LaPtVO₆ [P312] by ML-r²SCAN => shear modulus 45 GPa
Ce2Y2Ge2O [I4/mmm] by ML-r²SCAN => shear modulus 48 GPa
Ti₃MnNi₄Te₁₆ [P3₂21] by ML-r²SCAN+rVV10 => shear modulus 19 GPa
In3FeBi4 [P-43m] by ML-GGA-PBEsol => shear modulus 11 GPa
MgRh₄Nb₃ [C2/m] by ML-r²SCAN => shear modulus 71 GPa
Ba₂Pd₆As₅ [I4/mmm] by ML-r²SCAN => shear modulus 28 GPa
SnNF [Pnna] by ML-r²SCAN+rVV10 => shear modulus 34 GPa
Sc₂AlGaIr₂Pt₂ [Pmmm] by ML-r²SCAN => shear modulus 63 GPa